| compound | theory | remark | electron injection barrier [eV] |
|---|---|---|---|
| Pmmn Ag3Sn(100) on P-3m1 BaMg2Sb2(0001) | ML-r2SCAN+rVV10 with HSE06 band edges | this method failed a lab check | 0.59 |
| fcc Ni (100)/cubic InP (110), coincidence cell 2 | ML-r2SCAN+rVV10 with HSE06 band edges | this method failed a lab check | 0.29 |
| cubic NbN (100)/cubic CsH (100) | ML-r2SCAN+rVV10 with HSE06 band edges | this method failed a lab check | 0.27 |
| α-W (110)/rhombohedral GeTe (11-20) | ML-r2SCAN+rVV10 with HSE06 band edges | this method failed a lab check | 0.46 |
| orthorhombic Cu3Sn (100)/hexagonal AlN (11-20) | ML-r2SCAN+rVV10 with HSE06 band edges | this method failed a lab check | 2.85 |
| NaTl-type LiGa (111)/cubic K2SnCl6 (100) | ML-r2SCAN+rVV10 with HSE06 band edges | this method failed a lab check | 0.32 |
| hexagonal MgB2 (0001)/orthorhombic Sb2Se3 (100) | ML-r2SCAN+rVV10 with HSE06 band edges | this method failed a lab check | 0.59 |
| fluorite-type PrH2 (111)/olivine-type BeAl2O4 (010) | ML-r2SCAN+rVV10 with HSE06 band edges | this method failed a lab check; 4f levels left out | 2.83 |
| trigonal Ti2O (0001)/cubic LiI (100) | ML-r2SCAN+rVV10 with HSE06 band edges | this method failed a lab check | 1.19 |
| orthorhombic Co2Si (100)/cubic RbCaF3 (100) | ML-r2SCAN+rVV10 with HSE06 band edges | this method failed a lab check | 2.84 |
| face-centered cubic Ag (111)/trigonal BaMg2Bi2 (0001) | ML-r2SCAN+rVV10 with HSE06 band edges | this method failed a lab check | 0.39 |
| Fm-3m Cu(100) on Fm-3m LaN(100) | ML-r2SCAN+rVV10 with HSE06 band edges | this method failed a lab check | -0.40 |